Estimates, from a fitted model

For each compound: ML-estimated Debye temperature [K]; ML-estimated energy of formation [eV atom⁻¹]; ML-estimated atomic volume [Å^3]
Y5(SnSb)2 = 250 -1.05 28
IrB2 = 420 -0.17 9.1
Cs3CdO2 = 130 -1.22 29
Gd0.87Y0.13Ni3 (R-3m) = 310 -0.36 14.6
Ce-Ga-Pt compound Ce3Ga8Pt4 = 240 -0.87 18.9
Br2GeMn4O7Te = 310 -1.69 16.1
Ba2Cr3O2V2 = 310 -1.11 17.5
V-Y compound V0.96Y0.04 (Im-3m) = 370 -0.02 14.5
Ho-Co-Rh-Pd compound Ho2Co0.9Rh0.1Pd = 230 -0.61 19.9
PrSn6As6 (praseodymium tin arsenide) = 240 -0.33 25
Ho3Rh4Ge4 (I-43m) = 300 -0.96 17.8
LuNiSi = 320 -0.86 16.1
RuSi2 (Fddd) = 600 -0.51 13.7
BeBr2Cl9Co3K3 = 190 -1.52 26
AlBiTeSO = 200 -1.16 23
TmP = 350 -1.74 22
Cu2K2P2S7Sn = 240 -0.70 23
Ta-Al compound Ta3Al = 240 -0.16 17.4
CsPrZnSe3 (cesium praseodymium zinc selenide) = 170 -1.63 31
LuO2Ru = 330 -2.40 12.9
CuLaOP = 350 -2.01 16.7
GaGe (gallium germanide) = 290 -0.01 21
Co0.8Ga0.2 (Fm-3m) = 390 -0.14 11.7
C2DyGe2 = 370 -0.18 15.0
Gd-Ru-Pb compound GdRu4Pb12 = 170 -0.05 25
BeSnSb2 (beryllium tin antimonide) = 280 -0.01 27
Ca2CoMoO6 (calcium cobalt molybdenum oxide) = 490 -2.52 11.5
Ti0.3Rh0.7B1.97 = 680 -0.48 8.8
NiAs3 (nickel arsenide) = 330 -0.19 17.6
GdAgIr4 = 250 -0.30 17.1
AgPd2Sb = 190 -0.39 16.7
LaP2Pt2 = 280 -1.11 17.5